- interface between P0.8Hf0.2O1.6 and 1L WSe2: ML-r2SCAN with hybrid band edges (remark: a learned potential made the glass; this method failed a lab check) conduction band discontinuity (P0.8Hf0.2O1.6 minus WSe2) 2.23 eV
- amorphous Al0.8Y0.2O1.5 on InGaP2: ML-r2SCAN with hybrid band edges (remark: a learned potential made the glass; this method failed a lab check) conduction band discontinuity (Al0.8Y0.2O1.5 minus InGaP2) 2.17 eV
- interface between Si0.9Ga0.1O1.67N0.19 and Ge: ML-r2SCAN with hybrid band edges (remark: a learned potential made the glass; this method failed a lab check) conduction band discontinuity (Si0.9Ga0.1O1.67N0.19 minus Ge) 3.85 eV
- interface between Sr0.7P0.3O1.45 and GaN: ML-r2SCAN with hybrid band edges (remark: a learned potential made the glass; this method failed a lab check) conduction band discontinuity (Sr0.7P0.3O1.45 minus GaN) 2.34 eV
- interface between Be0.7Er0.3O1.15 and GaN: ML-r2SCAN with hybrid band edges (remark: a learned potential made the glass; this method failed a lab check; 4f levels left out) conduction band discontinuity (Be0.7Er0.3O1.15 minus GaN) 2.26 eV
- interface between Hf0.9Y0.1O1.95 and 1L MoS2: ML-r2SCAN with hybrid band edges (remark: a learned potential made the glass; this method failed a lab check) conduction band discontinuity (Hf0.9Y0.1O1.95 minus MoS2) 2.48 eV
- amorphous Ge2Ta2O9 on monolayer WS2: ML-r2SCAN with hybrid band edges (remark: a learned potential made the glass; this method failed a lab check) conduction band discontinuity (Ge2Ta2O9 minus WS2) 0.83 eV
- interface between Sr2Y2O5 and Ge: ML-r2SCAN with hybrid band edges (remark: a learned potential made the glass; this method failed a lab check) conduction band discontinuity (Sr2Y2O5 minus Ge) 2.18 eV
- interface between Ga0.9Ca0.1O1.45 and 4H-SiC: ML-r2SCAN with hybrid band edges (remark: a learned potential made the glass; this method failed a lab check) conduction band discontinuity (Ga0.9Ca0.1O1.45 minus 4H-SiC) -0.92 eV
- interface between Hf2Ta2O9 and GaAs: ML-r2SCAN with hybrid band edges (remark: a learned potential made the glass; this method failed a lab check) conduction band discontinuity (Hf2Ta2O9 minus GaAs) 1.54 eV
- interface between Sc0.6Hf0.4O1.46N0.16 and 4H-SiC: ML-r2SCAN with hybrid band edges (remark: a learned potential made the glass; this method failed a lab check) conduction band discontinuity (Sc0.6Hf0.4O1.46N0.16 minus 4H-SiC) 0.49 eV
- amorphous Mg1O0.73N0.18 on In2AsP: ML-r2SCAN with hybrid band edges (remark: a learned potential made the glass; this method failed a lab check) conduction band discontinuity (Mg1O0.73N0.18 minus In2AsP) 1.71 eV
- amorphous Sc0.8Zr0.2O1.6 on monolayer MoS2: ML-r2SCAN with hybrid band edges (remark: a learned potential made the glass; this method failed a lab check) conduction band discontinuity (Sc0.8Zr0.2O1.6 minus MoS2) 2.63 eV
- interface between Zn0.6Y0.4O0.87N0.22 and Ge: ML-r2SCAN with hybrid band edges (remark: a learned potential made the glass; this method failed a lab check) conduction band discontinuity (Zn0.6Y0.4O0.87N0.22 minus Ge) 0.97 eV
- interface between Be0.6Mg0.4O0.73N0.18 and GaN: ML-r2SCAN with hybrid band edges (remark: a learned potential made the glass; this method failed a lab check) conduction band discontinuity (Be0.6Mg0.4O0.73N0.18 minus GaN) 1.67 eV
- amorphous La0.7Zr0.3O1.65 on 4H-SiC: ML-r2SCAN with hybrid band edges (remark: a learned potential made the glass; this method failed a lab check) conduction band discontinuity (La0.7Zr0.3O1.65 minus 4H-SiC) 0.29 eV